# Neural-network predictions for real and hypothetical materials (not calculations)

formula, space group, system, functional, ionization potential [eV]
monoclinic CsAg3O2(001) slab, C2/m, -, ML-r2SCAN+rVV10, 2.41
monoclinic La2YGaO6(10-1) slab, P21/c, -, ML-r²SCAN, 5.65
orthorhombic CuCdSeI(100) slab, Pna21, -, ML-r2SCAN+rVV10, 5.16
tetragonal CsMg4P3(116) slab, P4/mmm, -, ML-r2SCAN+rVV10, 3.74
triclinic Gd3ScGe2I4(1-10) slab, P1, -, ML-r2SCAN+D4, 4.22
triclinic CaMg2BeZn2S6(1-20) slab, P-1, -, ML-r²SCAN, 6.02
MgZnO2, P3m1, (11-20) surface, ML-r2SCAN+rVV10, 5.75
monoclinic Ti3ZnO7(30-1) slab, C2, -, ML-r²SCAN, 7.37
LiMgP, F-43m, (331) surface, ML-r²SCAN, 4.36
monoclinic Ca2B6O11(10-1) slab, P21/c, -, ML-r²SCAN, 6.48
Pt3HfS8, P-3m1, (01-12) surface, ML-r2SCAN+rVV10, 5.94
triclinic C12H8N4O9(102) slab, P-1, -, ML-r2SCAN+rVV10, 6.64
triclinic Y2(SeO3)3(001) slab, P-1, -, ML-r²SCAN, 6.61
YCrRuO5, C2, (10-1) surface, ML-r²SCAN, 4.68
tetragonal Sn4GePI(100) slab, I-4, -, ML-r²SCAN, 4.68
monoclinic Sr4P2O(10-2) slab, P21/m, -, ML-r2SCAN+rVV10, 2.56
Cd3Se2S, Cc, (131) surface, ML-r²SCAN, 6.04
triclinic SnTaO2N(-115) slab, P-1, -, ML-r²SCAN, 5.46
tetragonal GaSiVO6(110) slab, P42nm, -, ML-r²SCAN, 7.67
tetragonal Ba2TlN2F(102) slab, I-42d, -, ML-r2SCAN+rVV10, 2.82
monoclinic SiS2(012) slab, P21/c, -, ML-r2SCAN+D4, 6.56
tetragonal CuAuGa2S4(121) slab, I-4, -, ML-r2SCAN+rVV10, 5.57
tetragonal Mg15NiO16(100) slab, P4/mmm, -, ML-r2SCAN+U, 4.97
cubic NaTl2ScF6(111) slab, Fm-3m, -, ML-r²SCAN, 6.31